Surrogate-model predictions

compound; functional; remark; work of separation [J/m²]
I41/a ZrGeO4(001) on P41212 SiO2(001); ML-estimated r2SCAN+rVV10; -; 2.87
P6/mmm NbB2(10-11) on Fm-3m Mg2Si(110); ML-estimated r2SCAN+rVV10; this method failed a lab check: work of separation; 2.26
Nb2Se(001) deposited on Rh(100); ML-estimated r2SCAN+rVV10; -; 2.82
YGe(010) deposited on SrAgP(0001); ML-estimated r2SCAN+rVV10; this method failed a lab check: work of separation; 1.69
Na(100) deposited on CaO(100); ML-estimated r2SCAN+rVV10; this method failed a lab check: work of separation; 0.28
Fm-3m Pt(100) on Fm-3m Ir(110); ML-estimated r2SCAN+rVV10; -; 4.85
Pnma TiSi(210) on Fm-3m YSb(100); ML-estimated r2SCAN+rVV10; -; 1.36
RbLuO2(0001) deposited on RbDyO2(10-14); ML-estimated r2SCAN+rVV10; -; 0.31
TlF(100) deposited on ZnO(11-20); ML-estimated r2SCAN+rVV10; -; 0.55
ScAuSn(110) deposited on CuAlSe2(110); ML-estimated r2SCAN+rVV10; -; 1.11
TiB(001) deposited on Ag3AsS3(11-20); ML-estimated r2SCAN+rVV10; this method failed a lab check: work of separation; 3.13
NiSi(001) deposited on Co2Si(100); ML-estimated r2SCAN+rVV10; -; 4.29
PtSn2(111) deposited on Pt2Si(112); ML-estimated r2SCAN+rVV10; -; 1.88
NbGa3(001) deposited on Ti2GaC(0001); ML-estimated r2SCAN+rVV10; -; 4.36
P-421c Pd4S(100) on I4/mmm SrO2(001); ML-estimated r2SCAN+rVV10; this method failed a lab check: work of separation; 0.93
CaMg2Sb2(0001) deposited on LaCuOS(101); ML-estimated r2SCAN+rVV10; -; 0.89
BaCO3(001) deposited on BeSe(110); ML-estimated r2SCAN+rVV10; -; 0.34
Fm-3m Pt(111) on Fm-3m HgPo(110); ML-estimated r2SCAN+rVV10; -; 2.34
NaBiO3(0001) deposited on IrF3(0001); ML-estimated r2SCAN+rVV10; -; 0.91
ZrMo2(100) deposited on MnIr(112); ML-estimated r2SCAN+rVV10; -; 4.68
MoC(10-10) deposited on MnAs(10-10); ML-estimated r2SCAN+rVV10; -; 2.31
TaB(111) deposited on TiH2(101); ML-estimated r2SCAN+rVV10; -; 3.4
Tl2PtCl6(110) deposited on MnF2(100); ML-estimated r2SCAN+rVV10; -; 0.3
Ag(110) deposited on Ca3SnO(110); ML-estimated r2SCAN+rVV10; this method failed a lab check: work of separation; 1.56
Ni(100) deposited on InF3(01-12); ML-estimated r2SCAN+rVV10; this method failed a lab check: work of separation; 1.18
Er(0001) deposited on Cu2ZnSiS4(010); ML-estimated r2SCAN+rVV10; this method failed a lab check: work of separation; 1.97
P4/mbm Ta3B2(100) on Pnnm PtGe2(110); ML-estimated r2SCAN+rVV10; -; 3.42
NbIr(110) deposited on BaBr2(001); ML-estimated r2SCAN+rVV10; this method failed a lab check: work of separation; 0.84
YNi2(111) deposited on Sc2C(0001); ML-estimated r2SCAN+rVV10; -; 2.43
P6/mmm YSi2(10-11) on F-43m TbNiSb(110); ML-estimated r2SCAN+rVV10; this method failed a lab check: work of separation; 1.79
Hf2S(10-12) deposited on Zr2Si(101); ML-estimated r2SCAN+rVV10; -; 3.31
TiGe2(010) deposited on Ni3C(01-12); ML-estimated r2SCAN+rVV10; -; 3.58